Rough figures, taken from calculations and perturbed at random

compound	space group	system	method	remark	result
monoclinic HfO2	P21/c	In on Hf's site next to interstitial F	approximate HSE06	In_Hf–F_i can rearrange into a lower defect; F_i can rearrange into a lower defect	binding energy (positive if they attract) (In_Hf(-1) + F_i(-1) → In_Hf–F_i(-2)) -0.08 eV
α-alumina	-	F–C defect pair (F_O–C_Al)	approximate HSE06	C_Al–F_O can rearrange into a lower defect	binding energy (positive if they attract) (between neutral defects) 3.77 eV
α-SnO	P4/nmm	Y on Sn's site next to a vacancy of O	approximate HSE06	Y_Sn–v_O(+1) has rearranged away from the named sites	binding energy (positive if they attract) (Fermi level at mid-gap) -0.07 eV
wurtzite gallium nitride	-	Zn–As defect pair (Zn_Ga–As_N)	approximate HSE06	As_N–Zn_Ga can rearrange into a lower defect	binding energy (positive if they attract) (As_N(0) + Zn_Ga(-1) → As_N–Zn_Ga(-1)) 0.06 eV
alpha-quartz silica	P3₂21, #154	Zr–C defect pair (Zr_Si–C_O)	approximate HSE06	C_O–Zr_Si(-1) has rearranged away from the named sites	binding energy (positive if they attract) (C_O(-1) + Zr_Si(0) → C_O–Zr_Si(-1)) 0.39 eV
cuprite cuprous oxide	-	Zn–Na defect pair (Zn_Cu–Na_Cu)	approximate HSE06	-	binding energy (positive if they attract) (between neutral defects) 0.32 eV
wurtzite aluminum nitride	P6₃mc, #186	C–B defect pair (C_N–B_Al)	approximate HSE06	-	binding energy (positive if they attract) (B_Al(+1) + C_N(+1) → B_Al–C_N(+2)) 1.66 eV
sinoite (disilicon dinitride oxide)	-	P–P defect pair (P_Si–P_Si)	approximate HSE06	some electrons of P_Si–P_Si(-4) may be the host's own; P_Si–P_Si(-4) may not be converged; some electrons of P_Si(-3) may be the host's own	binding energy (positive if they attract) (P_Si(-3) + P_Si(-1) → P_Si–P_Si(-4)) -0.31 eV
β-gallium oxide	-	F–Al defect pair (F_O–Al_Ga)	approximate HSE06	-	binding energy (positive if they attract) (Al_Ga(0) + F_O(+1) → Al_Ga–F_O(+1)) 0.43 eV
B4 zinc oxide	-	H–N defect pair (Hᵢ–N_O)	approximate HSE06	-	binding energy (positive if they attract) (Fermi level at the conduction band's bottom) 1.66 eV
rhombohedral lanthanum aluminate	R3̄c, #167	vacancy–N defect pair (V_Al–N_O)	approximate HSE06	-	binding energy (positive if they attract) (between neutral defects) 3.94 eV
4H-silicon carbide	-	S–Be defect pair (S_C–Be_Si)	approximate HSE06	-	binding energy (positive if they attract) (Fermi level at mid-gap) 3.44 eV
monoclinic ZrO2	P21/c	interstitial H next to interstitial O	approximate HSE06	-	binding energy (positive if they attract) (H_i(+1) + O_i(-2) → H_i–O_i(-1)) 0.57 eV
cubic diamond (carbon)	-	B–B defect pair (B_C–B_C)	approximate HSE06	-	binding energy (positive if they attract) (B_C(-1) + B_C(-1) + 2 h⁺ → B_C–B_C(0)) 1.63 eV
diamond cubic silicon	Fd3̄m, #227	Sb–N defect pair (Sb_Si–N_Si)	approximate HSE06	-	binding energy (positive if they attract) (N_Si(-1) + Sb_Si(+1) → N_Si–Sb_Si(0)) 0.92 eV
zircon (ZrSiO₄)	-	P–N defect pair (P_Si–N_O)	approximate HSE06	N_O–P_Si(+5) may not be converged; the host may rearrange around N_O–P_Si(+5); the host may rearrange around N_O(+4)	binding energy (positive if they attract) (N_O(+4) + P_Si(+1) → N_O–P_Si(+5)) -2.23 eV
h-boron nitride	P6₃/mmc, #194	C–C defect pair (C_B–C_B)	approximate HSE06	-	binding energy (positive if they attract) (C_B(0) + C_B(0) → C_B–C_B(0)) -0.33 eV
2H-WSe2	P63/mmc	P on Se's site next to a vacancy of W	approximate HSE06	P_Se–v_W(0) can rearrange into a lower defect; P_Se–v_W can rearrange into a lower defect	binding energy (positive if they attract) (between neutral defects) 0.7 eV
cubic Y2O3	Ia-3	Al on Y's site next to Ge on Y's site	approximate HSE06	-	binding energy (positive if they attract) (Al_Y(0) + Ge_Y(-1) → Al_Y–Ge_Y(-1)) 0.44 eV
IGZO (InGaZnO₄)	P2/m, #10	Hf–Al defect pair (Hf_In–Al_Ga), an ordered alloy	approximate HSE06	-	binding energy (positive if they attract) (Al_Ga(0) + Hf_In(+1) → Al_Ga–Hf_In(+1)) -0.04 eV
rutile tin dioxide	P4₂/mnm, #136	H–vacancy defect pair (Hᵢ–V_Sn)	approximate HSE06	v_Sn–H_i can rearrange into a lower defect; v_Sn can rearrange into a lower defect	binding energy (positive if they attract) (v_Sn(-3) + H_i(+1) → v_Sn–H_i(-2)) 3.11 eV
B3 aluminum arsenide	-	O–C defect pair (O_As–C_As)	approximate HSE06	-	binding energy (positive if they attract) (C_As(-1) + O_As(+1) → C_As–O_As(0)) 0.89 eV
2H-molybdenum disulfide	P6₃/mmc, #194	vacancy–F defect pair (V_Mo–F_S)	approximate HSE06	-	binding energy (positive if they attract) (between neutral defects) 2.43 eV